Surrogate-model predictions

monoclinic HfO2 in P21/c, Cu atom at an interstitial site beside substitutional Si on the O sublattice; ML-estimated HSE06 (remark: shallow levels aren't counted); ε(-1/-3) − E_V 5.3 eV
4H-SiC, Si-site Ni with an adjacent Si vacancy, q = -1; surrogate r2SCAN; kinetic barrier to long-range diffusion 3.38 eV
monoclinic ZrO2, one C atom in an interstitial position adjacent to one Na atom in an interstitial position; surrogate HSE06; complex binding energy, C_i(0) + Na_i(+1) → C_i–Na_i(+1) 0.32 eV
diamond cubic Si in Fd-3m, interstitial Mn beside a F interstitial; ML-predicted HSE06 (remark: shallow levels aren't counted); transition level above valence band (+1/0) 0.61 eV
ZB GaAs, Sn on Ga's site next to Zr on Ga's site; ML-estimated HSE06; binding energy when E_F lies at the conduction band's bottom -0.26 eV
diamond (C), As on C's site next to Y on C's site; ML-HSE06 (remark: shallow levels aren't counted); position of the +1/0 level above the VBM 2.25 eV
GeO2, In_Ge with a neighbouring V_Ge in charge state -5, rutile; estimated HSE06; activation energy for migration 2.46 eV
alpha-GaN, single Hf atom replacing Ga in the first coordination shell of an interstitial H atom; surrogate HSE06; binding energy (Fermi level at mid-gap) -0.27 eV